Machine-learning estimates, not calculations

{"compound": "polar orthorhombic HfO2", "system": "Mn on Hf's site next to Ti on Hf's site", "method": "ML-estimated HSE06", "remark": "shallow levels aren't counted", "transition level above valence band (0/-1) [eV]": 2.11}
{"compound": "monoclinic ZrO2", "system": "N on O's site next to interstitial Co", "method": "surrogate HSE06", "remark": "shallow levels aren't counted", "+1/0 charge-state transition energy above the VBM [eV]": 3.03}